Estimated by a model fitted to DFT

{"compound": "TiO2", "space_group": "P42/mnm", "system": "F migration by the interstitial mechanism, rutile, charge -1", "method": "ML-r2SCAN meta-GGA", "migration barrier [eV]": 0.36}
{"compound": "hexagonal SiC", "space_group": "P63mc", "system": "diffusion of C-site H via C vacancies, 4H, charge state +1", "method": "ML-estimated HSE06 hybrid DFT", "migration barrier [eV]": 2.96}
{"compound": "antiferrodistortive SrTiO3", "system": "C incorporated on the O sublattice next to Fe incorporated on the Ti sublattice", "method": "surrogate HSE06 hybrid DFT", "pair binding energy for (C_{O}–Fe_{Ti})^+6 from C_{O}^+6 + Fe_{Ti}^0 (energy released on pairing) [eV]": 0.72}
{"compound": "alpha-quartz SiO2", "space_group": "P3221", "system": "interstitial Cu next to interstitial O", "method": "ML-estimated HSE06 hybrid DFT", "remark": "shallow levels aren't counted", "(0/+1) CTL below the CBM [eV]": 4.93}
{"compound": "cassiterite (SnO2)", "system": "N incorporated on the O sublattice next to N incorporated on the O sublattice", "method": "estimated HSE06 hybrid DFT", "pair binding energy for neutral defects (energy released on pairing) [eV]": 0.32}
{"compound": "Si", "system": "substitutional Mn atom next to an O interstitial", "method": "ML-predicted HSE06 hybrid DFT", "pair binding energy for neutral defects (energy released on pairing) [eV]": 0.42}
{"compound": "GeO2", "space_group": "P42/mnm", "system": "Te migration by the interstitial mechanism, rutile, charge +2", "method": "ML-r2SCAN meta-GGA", "migration barrier [eV]": 1.33}
{"compound": "hexagonal WSe2", "space_group": "P63/mmc", "system": "interstitial Fe diffusion, bulk 2H, charge state +3", "method": "estimated r2SCAN meta-GGA", "migration barrier [eV]": 1.09}